Estimates, from a fitted model

# ML-estimated band gap [eV]; ML-estimated thermal conductivity κ [W/mK]; ML-estimated ΔH_f [eV per atom]; ML-estimated Debye temperature θ_D [K]
Mn0.98Li0.02Te, 1.57 2.26 -0.56 190
Ba2Ta2O7, 4.04 1.75 -3.31 350
RbBaCl3, 7.57 1.04 -2.66 180
AgGe0.15S4Si0.85Y, 3.00 0.96 -1.25 280
LiYSe2, 2.86 2.56 -1.93 270
ZnSP, 1.70 4.13 -0.61 330
Zn5P6H18O24S6, 5.55 1.19 -1.54 360
ZnS0.98Se0.02, 3.58 13.2 -1.05 340